Estimates, from a fitted model

For each compound: ML-estimated highest optical phonon frequency [cm-1]; ML-estimated thermal conductivity [W/(m K)]; ML-estimated melting point [K]
Sr2Co0.1Mn0.9GaO5.5 732, 2.73, 1759
CoH4Pb2(ClO2)2 2758, 1.11, 777
Na2P2SeO6 1135, 1.60, 819
Na6Cl3.9Br0.1O 378, 1.83, 979
Mg2CO4 1534, 5.9, 1602
Ti(WO4)2 1040, 3.70, 1591
EuAgPd2 175, 29.3, 1372
LaMn3SbSe7 235, 0.88, 1272
NdPtGe 209, 6.2, 1842
GeB2O5 1301, 9.3, 1175
CsTaGe2O7 994, 1.80, 1649
La2CsO6Re 744, 1.73, 1878
CsSr(AlH4)3 1878, 2.26, 623
MoBrO 645, 6.8, 1222
Cd2GeSe4 279, 1.35, 1126
Nd0.8Sm1.2O3 570, 2.12, 2418
Li0.96Na0.04CsF3 462, 1.02, 626
Ca2CoGe2O7 848, 2.35, 1598
Na3CeSb2 199, 1.39, 1168
Cu3SeS3Cl 389, 1.08, 871
monoclinic SrFeClO2 (space group C2/m, No. 12) 681, 2.96, 1413
SbI 152, 0.92, 594
Fe2S3 409, 5.1, 1193
Sm2NiTiO6 712, 2.43, 2213